Machine-learning estimates, not calculations

| Compound | Theory | Remark | Result |
|---|---|---|---|
| film of monoclinic Co2Al9(001) on orthorhombic zirconium monosilicide (010) | surrogate r2SCAN+rVV10 | - | ideal work of separation (W_sep) 3.53 J m-2 |
| film of C15 ZrW2(110) on monoclinic niobium ditelluride (10-1) | surrogate r2SCAN+rVV10 | - | ideal work of separation (W_sep) 2.25 J m-2 |
| silver(111)/rhombohedral oxyfluoride-type yttrium oxyfluoride (0001) | surrogate r2SCAN+rVV10 | this method failed a lab check: a work of adhesion's change between two substrates | separation work 0.46 J m-2 |
| film of WC-type molybdenum phosphide (10-10) on orthorhombic RuGa2(010) | surrogate r2SCAN+rVV10 | this method failed a lab check: work of separation | ideal work of separation (W_sep) 2.62 J m-2 |
| film of orthorhombic Y3Ge5(001) on L12 NbIr3(100) | surrogate r2SCAN+rVV10 | - | ideal work of separation (W_sep) 5.23 J m-2 |
| film of hexagonal Al5C3N(0001) on β-NaN3(11-20) | surrogate r2SCAN+rVV10 | - | ideal work of separation (W_sep) 0.44 J m-2 |
| Pm-3m YMg(110) on Fm-3m Cu(100) | surrogate r2SCAN+rVV10 | - | ideal work of separation (W_sep) 2.69 J m-2 |
| P2/c ZnWO4(110) on Fm-3m K2Te(111) | surrogate r2SCAN+rVV10 | - | ideal work of separation (W_sep) 0.5 J m-2 |
| Fm-3m NdSb(100) on Pm-3m SrMg(110) | surrogate r2SCAN+rVV10 | - | ideal work of separation (W_sep) 0.92 J m-2 |
| film of tetragonal Y2BiO2(103) on hexagonal Zr5Si3(10-11) | surrogate r2SCAN+rVV10 | - | ideal work of separation (W_sep) 2.03 J m-2 |
| film of hexagonal ruthenium(10-10) on tetragonal germanium dioxide (101) | surrogate r2SCAN+rVV10 | this method failed a lab check: work of separation | ideal work of separation (W_sep) 2.64 J m-2 |
| film of hexagonal cadmium(0001) on hcp erbium(10-10) | surrogate r2SCAN+rVV10 | - | ideal work of separation (W_sep) 1.96 J m-2 |
| P4/mmm NbIr(101) on Pm-3n Nb3Ge(111) | surrogate r2SCAN+rVV10 | - | ideal work of separation (W_sep) 3.95 J m-2 |
| film of trigonal tin diselenide (0001) on thortveitite-type indium disilicate (010) | surrogate r2SCAN+rVV10 | - | ideal work of separation (W_sep) 0.47 J m-2 |
| film of tetragonal Mn2Au(110) on orthorhombic barium metasilicate (001) | surrogate r2SCAN+rVV10 | this method failed a lab check: work of separation | ideal work of separation (W_sep) 0.67 J m-2 |
| film of fcc palladium(110) on orthorhombic Pd3S(001) | surrogate r2SCAN+rVV10 | - | ideal work of separation (W_sep) 2.85 J m-2 |
| film of cubic LiZn(110) on cubic niobium-tin(110) | surrogate r2SCAN+rVV10 | - | ideal work of separation (W_sep) 2.91 J m-2 |
| film of tetragonal Zr9S2(101) on hexagonal aluminum nitride (11-20) | surrogate r2SCAN+rVV10 | this method failed a lab check: work of separation | ideal work of separation (W_sep) 2.4 J m-2 |
| Cmcm NiB(010) on Cmcm V2B3(111) | surrogate r2SCAN+rVV10 | - | ideal work of separation (W_sep) 3.48 J m-2 |
| film of cubic BaMoO3(100) on cubic trimolybdenum silicide (100) | surrogate r2SCAN+rVV10 | - | ideal work of separation (W_sep) 2.9 J m-2 |
| film of trigonal tantalum hemicarbide (0001) on tetragonal neodymium oxybromide (001) | surrogate r2SCAN+rVV10 | this method failed a lab check: work of separation | ideal work of separation (W_sep) 0.66 J m-2 |
| film of hexagonal BaAgP(0001) on cubic barium sulfide (100) | surrogate r2SCAN+rVV10 | - | ideal work of separation (W_sep) 0.43 J m-2 |
| film of cubic tantalum nitride (100) on cubic ZrRu(111) | surrogate r2SCAN+rVV10 | - | ideal work of separation (W_sep) 3.37 J m-2 |
| film of hexagonal carbon(0001) on cubic ZrRh3(110) | surrogate r2SCAN+rVV10 | - | ideal work of separation (W_sep) 1.3 J m-2 |
| film of cubic ScPd3(100) on tetragonal Cu2CdSiTe4(001) | surrogate r2SCAN+rVV10 | this method failed a lab check: work of separation | ideal work of separation (W_sep) 1.6 J m-2 |
| film of cubic copper(I) iodide (110) on tetragonal BaCu2O2(001) | surrogate r2SCAN+rVV10 | - | ideal work of separation (W_sep) 0.59 J m-2 |
| film of CsCl-type thorium monotelluride (110) on hexagonal molybdenum ditelluride (0001) | surrogate r2SCAN+rVV10 | this method failed a lab check: work of separation | ideal work of separation (W_sep) 0.79 J m-2 |
| film of L21 Co2FeAl(110) on cubic strontium titanate (100) | surrogate r2SCAN+rVV10 | this method failed a lab check: work of separation | ideal work of separation (W_sep) 1.47 J m-2 |
| I4/mmm NbPd3(001) on Fm-3m LiF(100) | surrogate r2SCAN+rVV10 | this method failed a lab check: work of separation | ideal work of separation (W_sep) 0.86 J m-2 |
| film of tetragonal barium triselenide (001) on rhombohedral lanthanum aluminate (01-12) | surrogate r2SCAN+rVV10 | - | ideal work of separation (W_sep) 0.49 J m-2 |
| film of B2 VTc(111) on CsCl-type thallium chloride (110) | surrogate r2SCAN+rVV10 | this method failed a lab check: work of separation | ideal work of separation (W_sep) 1.55 J m-2 |
| film of hexagonal ruthenium(10-10) on orthorhombic PdP2O6(010) | surrogate r2SCAN+rVV10 | this method failed a lab check: work of separation | ideal work of separation (W_sep) 1.25 J m-2 |